A fitted model's guesses for real and hypothetical materials (not calculations)

With ML-r²SCAN+U, we obtain for FeTaO₄ (iron orthotantalate) (Pmma) (at a temperature of 300 K) a phonon thermal conductivity of the isotopically pure crystal of 9.7 W/m-K.
With ML-HSE06+SOC, we obtain for AlSb/In0.375Al0.625As0.5Sb0.5 on InP(001) (remark: this method failed a lab check) a conduction band offset of In₀.₃₇₅Al₀.₆₂₅As₀.₅Sb₀.₅ with respect to AlSb of 0.05 eV.
Calculations on the interface of Ga₀.₀₆₂₅In₀.₉₃₇₅As with GaAs on Ge(110) with ML-HSE06+SOC (remark: this method failed a lab check) yield a valence band offset of In₀.₉₃₇₅Ga₀.₀₆₂₅As with respect to GaAs of 0.42 eV.
Calculations on amorphous Sr₀.₇₈In₀.₂₂ alloy with ML-r²SCAN+rVV10 (remark: a learned potential made the glass) yield a density of 3.61 g/cc.
Calculations on Rh3Sn on amorphous HfO2 with 4.5 O/nm² between them with ML-r2SCAN meta-GGA (remark: a learned potential made the glass) yield an unrelaxed W_sep of 2.36 J/m2.
Calculations on a-Se₀.₈₆Ge₀.₁₄ with ML-HSE06 hybrid DFT (remark: a learned potential made the glass) yield an estimated bandgap without tail states of 2.33 eV.
Calculations on the Va_Ge× defect in Cu₂HgGeTe₄ (I-42m) (Ge-rich) with ML-r²SCAN+rVV10 yield a defect formation energy of 1.53 eV.
With ML-r2SCAN meta-GGA, we obtain for intermetallic Zr₅Rh₆In (Immm) a formation energy per atom of -0.82 eV atom⁻¹.
Calculations on Sr2SmNbO6 (P21/c) with ML-r2SCAN meta-GGA yield a B0 of 143 GPa.
Calculations on CoV on an a-Al₂O₃ substrate, with 4.5 interfacial O atoms per nm² with ML-r2SCAN meta-GGA (remark: a learned potential made the glass; this method failed a lab check) yield an effective work function of the metal on the dielectric of 4.50 eV.
With ML-r²SCAN+U+rVV10, we obtain for the thallium cobalt bromide TlCoBr₄ (I4₁22) a mh* of 2.14 m0.
Calculations on the P4/mmm NbIr(100)/Fm-3m Cu(100) interface, coincidence cell 4 with ML-r²SCAN+rVV10 (remark: this method failed a lab check) yield an interfacial work of separation of 3.89 J/m2.
Calculations on Al and Mo on each other's sites in Mo3Al (Pm-3n) (charge: 0) with ML-r2SCAN meta-GGA yield an E_f (close antisite pair) of 2.40 eV.
With ML-r2SCAN meta-GGA, we obtain for Tm and Ca on each other's sites in CaTmS2 (Fd-3m) (charge: 0) an E_f (close antisite pair) of 0.19 eV.
With ML-r²SCAN+rVV10, we obtain for amorphous silicon magnesium oxynitride (Si₀.₇₈Mg₀.₂₂O₀.₉₂₇N₀.₅₆₈) (remark: a learned potential made the glass) an elastic modulus (E) of 137 GPa.
Calculations on LiCa₄Sc₂In₂Rh (Pmm2) with ML-r2SCAN meta-GGA yield a plasma frequency of 2.37 eV.